Surrogate-model predictions

At the estimated DFT-HSE06 level, Mg on Si's site next to Te on N's site in β-Si3N4 (P63/m) (remark: shallow levels aren't counted) shows a transition level ε(1−/3−) measured from the VBM of 5.68 eV.

According to surrogate DFT-HSE06, the (In_Ge + Zn_Ge) complex in alpha-Ge has a pairing energy for (In_Ge–Zn_Ge)[3−] formed from In_Ge[1−] + Zn_Ge[2−] (positive = bound) of -0.88 eV.

According to surrogate DFT-HSE06, the (Cd_Hf + Si_O) complex in monoclinic HfO2 (No. 14) has a pairing energy for (Cd_Hf–Si_O)[2+] formed from Cd_Hf[2−] + Si_O[4+] (positive = bound) of 3.52 eV.

According to ML-predicted DFT-HSE06, the (Bi_Si + Ta_Ge) complex in zinc-blende Si0.5Ge0.5 (ordered alloy) has a pairing energy for (Bi_Si–Ta_Ge)[2+] formed from Bi_Si[1+] + Ta_Ge[1+] (positive = bound) of -0.06 eV.

According to surrogate DFT-HSE06, the (Al_Si + K_i) complex in zinc-blende SiC has a pairing energy for neutral defects (positive = bound) of 2.67 eV.

At the surrogate DFT-HSE06 level, the (Sb_Al + Sn_Al) complex in theta-Al2O3 (remark: shallow levels aren't counted) shows a transition level ε(1−/3−) measured from the VBM of 6.52 eV.

At the ML-DFT-r2SCAN level, Mn migration by the interstitial mechanism in HfSiO4 (I41/amd) (zircon-type, charge +3) shows a migration barrier of 0.72 eV.

According to ML-predicted DFT-HSE06, the (Fe_Ga + N_O) complex in InGaZnO4 (No. 10) (ordered alloy) (remark: shallow levels aren't counted) has a transition level ε(3+/0) measured from the VBM of 1.21 eV.

At the surrogate DFT-HSE06 level, W_i diffusion in zinc-blende CdTe (+2 charge state) shows a migration barrier of 0.87 eV.

According to ML-DFT-HSE06, the (C_O + Be_i) complex in MgO (No. 225) has a pairing energy for neutral defects (positive = bound) of 6.74 eV.

According to estimated DFT-HSE06, the (As_Ga + F_i) complex in cubic GaAs (remark: shallow levels aren't counted) has a transition level ε(0/1−) measured from the VBM of 0.99 eV.

At the ML-predicted DFT-r2SCAN level, diffusion of gallium-site niobium via gallium vacancies in zinc-blende GaP (-1 charge state) shows a migration barrier of 2.26 eV.

According to surrogate DFT-HSE06, the (F_O + Cl_i) complex in β-Ga2O3 (No. 12) has a pairing energy for (F_O–Cl_i)[0] formed from F_O[1+] + Cl_i[1−] (positive = bound) of 1.3 eV.

According to ML-estimated DFT-HSE06, Sb on Si's site next to interstitial Fe in diamond cubic Si (Fd-3m) (remark: shallow levels aren't counted) has a transition level ε(2+/1+) measured down from the CBM of 0.8 eV.

At the ML-predicted DFT-HSE06 level, the (N_As + V_B) complex in cubic BAs (No. 216) shows a pairing energy for neutral defects (positive = bound) of 0.79 eV.

At the surrogate DFT-r2SCAN level, diffusion of silicon-site scandium via silicon vacancies in orthorhombic NiSi shows a migration barrier of 1.89 eV.